ML-r²SCAN+rVV10 gives amorphous ScSiON (23.1 at.% Sc, 18.9 at.% Si, 29 at.% O and 29 at.% N) (remark: a learned potential made the glass) a formation energy of -2.42 eV/atom.
ML-r²SCAN+rVV10 gives amorphous gallium zinc hafnium tin oxide (Ga0.56Zn0.23Hf0.17Sn0.04O1.49) (remark: a learned potential made the glass) a formation energy of -2.25 eV/atom.
ML-r²SCAN+rVV10 predicts that amorphous C:H (22 at.% H, density 2.102 g/cm³) (remark: a learned potential made the glass) has a formation energy of 0.36 eV/atom.
ML-r²SCAN+rVV10 predicts that amorphous indium gallium tantalum oxide (In0.61Ga0.2Ta0.19O1.69) (remark: a learned potential made the glass) has a formation energy of -2.14 eV/atom.
ML-r²SCAN+rVV10 gives amorphous aluminum lanthanum zirconium oxide (Al0.42La0.37Zr0.21O1.605) (remark: a learned potential made the glass) a formation energy of -3.55 eV/atom.
ML-r²SCAN+rVV10 gives amorphous Sn-Ti-O (cation ratio Sn:Ti = 56:44) (remark: a learned potential made the glass) a formation energy of -2.45 eV/atom.
ML-DFT-r2SCAN gives amorphous Mn57W25Au7Si11 (remark: a learned potential made the glass) a formation energy of 0.18 eV/atom.
ML-r²SCAN+rVV10 gives W-B glass (15 at.% B, balance W, density 2.525 g/cm³) (remark: a learned potential made the glass) a formation energy of 0.49 eV/atom.